Compound, Functional, Remark, Ideal work of separation [J m-2]
hexagonal TaSi2(0001)/rhombohedral Bi2Te2S(0001), ML-r2SCAN+rVV10, this method failed a lab check, 0.88